# Output of a DFT surrogate (not calculations)

ML-r2SCAN with HSE06 band edges run on BeTe(001)/PdH interface (remark: this method failed a lab check) finished: hole barrier = 0.61 eV
ML-r2SCAN with HSE06 band edges run on V2C on AlAs(110) (remark: this method failed a lab check) finished: hole barrier = 1.28 eV
ML-r2SCAN with HSE06 band edges run on Ge(001)/IrO₂ interface (remark: this method failed a lab check) finished: hole barrier = 0.08 eV
ML-r2SCAN with HSE06 band edges run on BeTe(110)/ErZn₁₂ interface (remark: this method failed a lab check; 4f levels left out) finished: hole barrier = 0.73 eV